Surrogate-model predictions

Within ML-predicted r2SCAN, interstitial Bi with charge -1 in Si [Fd-3m] (diamond-cubic) is found to have a diffusion barrier of 1.09 eV.
Within ML-estimated HSE06, a N_i interstitial beside Se replacing an O atom in quartz-type GeO2 (remark: shallow levels aren't counted) is found to have a -1/-2 ionization level above the VBM of 5.02 eV.
A nearest-neighbor pair of a Sc atom occupying a Si site and C on the Si site in α-quartz SiO2 was studied in ML-estimated HSE06, where its binding energy (positive if they attract) (between neutral defects) equals 1.47 eV.
Within ML-estimated HSE06, the 1NN complex of F at an interstitial site with a single P atom replacing Ti in anatase TiO2 [I41/amd] is found to have a binding energy of the pair in charge state +2 of 0.25 eV.
Interstitial C next to interstitial Li in MgO [Fm-3m] was studied in ML-HSE06, where its binding energy (positive if they attract) (between neutral defects) equals 2.77 eV.
A complex of a C_O substitution and tellurium in place of one oxygen atom in α-Al2O3 was studied in ML-predicted HSE06, where its binding energy for C_O(0) + Te_O(0) → C_O–Te_O(0) equals 1.85 eV.
The nearest-neighbour configuration of Sr occupying one Hf site and the Fe_i defect in m-HfO2 was studied in surrogate HSE06, where its fixed-charge binding energy (q = +1) equals 1.96 eV.
Ag on B's site next to S on N's site in h-BN [P63/mmc] was studied in ML-predicted HSE06 (remark: shallow levels aren't counted), where its E_C − ε(0/-1) equals 3.45 eV.